{"formula": "monolayer ZrS3 contacted by NiSi2(111)", "xc": "ML-r2SCAN+rVV10 with HSE06 band edges", "remark": "this method failed a lab check", "Schottky barrier Φ_n [eV]": 0.12}
{"formula": "monolayer PtTe2 contacted by RuAl(110)", "xc": "ML-r2SCAN+rVV10 with HSE06 band edges", "remark": "this method failed a lab check", "Schottky barrier Φ_n [eV]": 0.96}
{"formula": "monolayer MoTe2 contacted by PtTe", "xc": "ML-r2SCAN+rVV10 with HSE06 band edges", "remark": "this method failed a lab check", "Schottky barrier Φ_n [eV]": 0.96}
{"formula": "monolayer α-In2Se3 (tetrahedral In down) contacted by NiTe2", "xc": "ML-r2SCAN+rVV10 with HSE06 band edges", "remark": "this method failed a lab check", "Schottky barrier Φ_n [eV]": 0.60}
{"formula": "monolayer MoSe2 on Nb2CS2", "xc": "ML-r2SCAN+rVV10 with HSE06 band edges", "remark": "this method failed a lab check", "Schottky barrier Φ_n [eV]": 1.64}
{"formula": "monolayer WSe2 on In(001)", "xc": "ML-r2SCAN+rVV10 with HSE06 band edges", "remark": "this method failed a lab check", "Schottky barrier Φ_n [eV]": 0.67}
{"formula": "monolayer MoSe2 contacted by TiN(100)", "xc": "ML-r2SCAN+rVV10 with HSE06 band edges", "remark": "this method failed a lab check", "Schottky barrier Φ_n [eV]": 0.21}
{"formula": "monolayer PdS2 contacted by Y(0001)", "xc": "ML-r2SCAN+rVV10 with HSE06 band edges", "remark": "this method failed a lab check", "Schottky barrier Φ_n [eV]": 1.17}
{"formula": "monolayer HfS2 contacted by Ti(0001)", "xc": "ML-r2SCAN+rVV10 with HSE06 band edges", "remark": "this method failed a lab check", "Schottky barrier Φ_n [eV]": 0.56}
{"formula": "monolayer MoSe2 contacted by TiSe2", "xc": "ML-r2SCAN+rVV10 with HSE06 band edges", "remark": "this method failed a lab check", "Schottky barrier Φ_n [eV]": 1.54}
{"formula": "monolayer SnO on Ga(010)", "xc": "ML-r2SCAN+rVV10 with HSE06 band edges", "remark": "this method failed a lab check", "Schottky barrier Φ_n [eV]": 1.64}
{"formula": "monolayer arsenene contacted by HfSiS", "xc": "ML-r2SCAN+rVV10 with HSE06 band edges", "remark": "this method failed a lab check", "Schottky barrier Φ_n [eV]": 1.19}
{"formula": "monolayer phosphorene on PdBi2", "xc": "ML-r2SCAN+rVV10 with HSE06 band edges", "remark": "this method failed a lab check", "Schottky barrier Φ_n [eV]": 0.33}
{"formula": "monolayer WSi2N4 contacted by VSe2", "xc": "ML-r2SCAN+rVV10 with HSE06 band edges", "remark": "this method failed a lab check", "Schottky barrier Φ_n [eV]": 2.17}
{"formula": "monolayer WSe2 contacted by Pt(110)", "xc": "ML-r2SCAN+rVV10 with HSE06 band edges", "remark": "this method failed a lab check", "Schottky barrier Φ_n [eV]": 1.02}
{"formula": "monolayer ZrS2 on Ni(100)", "xc": "ML-r2SCAN+rVV10 with HSE06 band edges", "remark": "this method failed a lab check", "Schottky barrier Φ_n [eV]": 0.54}